Crystal & Symmetry & System & Method & Remark & Result \\
\hline
Zn6In3Ga3P4Se9 & Pmmm & - & ML-r2SCAN+rVV10 & - & E$_{form}$ (SOC) -0.63 eV/atom \\
SrCuMgF$_{6}$ (strontium copper magnesium fluoride) & #5 & - & ML-r²SCAN & - & density-of-states mass m$_{d}$* for holes 19.5 m_e \\
MgNi4O5 & R3m & Ni on O's site, in the growth that favours it most & ML-r2SCAN+rVV10 with HSE06 band edges & further charges may be stable & formation energy in the +2 charge state with the Fermi level at the valence band maximum 0.49 eV \\
Ca$_{2}$AgHgF$_{8}$ (calcium silver mercury fluoride) & #2 & - & ML-r2SCAN shifted to the HSE06 gap & - & static electronic birefringence 0.154 \\
NaLuTeO & #2 & - & ML-r2SCAN+rVV10 & - & energy separation between the two highest valence bands 0.190 eV \\
KRbSi$_{3}$S$_{7}$ & #44 & - & ML-r2SCAN+rVV10 & - & atomisation energy per atom 4.21 eV/atom \\
Li3Nd2AlSe6 & R-3m & - & ML-r²SCAN & - & vibrational contribution to the free energy at 50 K 27.6 meV per atom \\
intermetallic U$_{7}$Cu$_{3}$ & #186 & - & ML-r²SCAN & - & net spin moment 0.002 μB per atom \\
Tl$_{2}$SnTeO$_{6}$ & #163 & - & ML-r2SCAN+rVV10 & - & widest phononic band gap 50 cm⁻¹ \\
intermetallic Mn$_{2}$AgPb & #216 & - & ML-r²SCAN & - & R at λ = 550 nm 51.6 % \\
Zr6Zn3Ga9Ru4Pt2 & P63mc & - & ML-r²SCAN & - & minimum principal-axis bare plasma energy ħω_p,min 1.41 eV \\
intermetallic Y$_{3}$Ni$_{4}$Ga$_{4}$ & #217 & - & ML-r²SCAN & - & spontaneous magnetization 0.033 T \\